Surrogate-model predictions

Calculations on the Na(110)–CrB-structured VB(101) interface with ML-r2SCAN+rVV10 (remark: this method has passed no lab check, and failed one on pairs that react) yield an ideal work of separation of 1.37 J/m².
Calculations on I4/mcm Ta2Si(101) on Cmc21 WP2(010) with ML-r2SCAN+rVV10 yield an ideal work of separation of 2.79 J/m².